Approximate values: calculated results with some random noise added.

If approximate HSE06 + SOC is used for the Hg$_{0.4375}$Zn$_{0.5625}$S$_{0.125}$Se$_{0.875}$/MgSe$_{0.3125}$S$_{0.6875}$ heterojunction (substrate: Cd$_{0.625}$Mg$_{0.375}$S(001)), the resulting CBO (MgS$_{0.6875}$Se$_{0.3125}$ relative to Hg$_{0.4375}$Zn$_{0.5625}$S$_{0.125}$Se$_{0.875}$) is about 1.83 eV.
For a system consisting of the Ca$_{0.5}$Sr$_{0.5}$SnO$_3$/SrSn$_{0.25}$Zr$_{0.75}$O$_3$ heterojunction (substrate: SrZr$_{0.75}$Sn$_{0.25}$O$_3$(001)) (remark: this method failed a lab check: barrier for electrons), the approximate dielectric-dependent hybrid + SOC CBO (SrZr$_{0.75}$Sn$_{0.25}$O$_3$ relative to Sr$_{0.5}$Ca$_{0.5}$SnO$_3$) is 2.04 eV.
Evaluating the CBO (β-Al$_{0.5}$Ga$_{1.5}$O$_3$ relative to β-Al$_{0.25}$In$_{0.25}$Ga$_{1.5}$O$_3$) for the β-Al$_{0.25}$In$_{0.25}$Ga$_{1.5}$O$_3$/β-Ga$_{1.5}$Al$_{0.5}$O$_3$ heterojunction (substrate: β-Ga$_2$O$_3$(001)) with approximate dielectric-dependent hybrid + SOC gives about 0.43 eV.
Method: approximate HSE06 + SOC; property: CBO (In$_{0.4375}$Al$_{0.5625}$As relative to GaAs$_{0.375}$Sb$_{0.625}$); structure: GaAs0.375Sb0.625/In0.4375Al0.5625As on GaAs0.375Sb0.625(001); value: about 0.2 eV.
Using approximate HSE06 + SOC, we find that the CBO (MgTe relative to Hg$_{0.5625}$Mg$_{0.4375}$Te) for the Mg$_{0.4375}$Hg$_{0.5625}$Te/MgTe heterojunction (substrate: CdTe(110)) is 1.59 eV.
The CBO (In$_{0.6875}$Ga$_{0.3125}$As relative to InAs$_{0.3125}$P$_{0.6875}$) that approximate HSE06 + SOC assigns to the InP$_{0.6875}$As$_{0.3125}$/Ga$_{0.3125}$In$_{0.6875}$As heterojunction (substrate: InP(001)) is -0.14 eV.
For a system consisting of the β-Ga$_{1.5}$In$_{0.5}$O$_3$/β-Ga$_{1.75}$In$_{0.25}$O$_3$ heterojunction (substrate: β-Al$_{0.25}$In$_{0.5}$Ga$_{1.25}$O$_3$(010)), the approximate dielectric-dependent hybrid + SOC CBO (β-In$_{0.25}$Ga$_{1.75}$O$_3$ relative to β-In$_{0.5}$Ga$_{1.5}$O$_3$) is about 0.36 eV.
According to approximate dielectric-dependent hybrid + SOC, the CBO (BaSnO$_3$ relative to LaSc$_{0.5}$In$_{0.5}$O$_3$) for the LaIn$_{0.5}$Sc$_{0.5}$O$_3$/BaSnO$_3$ heterojunction (substrate: Ba$_{0.5}$Pb$_{0.5}$ZrO$_3$(001)) (remark: this method failed a lab check: barrier for electrons) equals about -3.5 eV.
Using approximate HSE06 + SOC, we find that the CBO (CdS$_{0.75}$Se$_{0.25}$ relative to Zn$_{0.375}$Cd$_{0.625}$Se) for the Cd$_{0.625}$Zn$_{0.375}$Se/CdSe$_{0.25}$S$_{0.75}$ heterojunction (substrate: InP(001)) is about -0.3 eV.
If approximate HSE06 + SOC is used for the Ga$_{0.6875}$Al$_{0.3125}$Sb/InP$_{0.0625}$As$_{0.9375}$ heterojunction (substrate: GaSb(001)), the resulting CBO (InAs$_{0.9375}$P$_{0.0625}$ relative to Al$_{0.3125}$Ga$_{0.6875}$Sb) is -1.24 eV.
Note on the CdSe$_{0.4375}$S$_{0.5625}$/Ga$_{0.75}$In$_{0.25}$Sb heterojunction (substrate: GaSb(110)) (remark: this method failed a lab check: barrier for electrons): CBO (In$_{0.25}$Ga$_{0.75}$Sb relative to CdS$_{0.5625}$Se$_{0.4375}$) with approximate HSE06 + SOC is about 0.50 eV.
The entry for the Al$_{0.1875}$Ga$_{0.8125}$As$_{0.5625}$Sb$_{0.4375}$/InP heterojunction (substrate: InP(001)) records the approximate HSE06 + SOC CBO (InP relative to Al$_{0.1875}$Ga$_{0.8125}$As$_{0.5625}$Sb$_{0.4375}$) as about -0.48 eV.
Approximate HSE06 + SOC puts the CBO (GaAs relative to Al$_{0.4375}$Ga$_{0.5625}$As$_{0.8125}$P$_{0.1875}$) for the Al$_{0.4375}$Ga$_{0.5625}$As$_{0.8125}$P$_{0.1875}$/GaAs heterojunction (substrate: GaAs(110)) at about -0.23 eV.
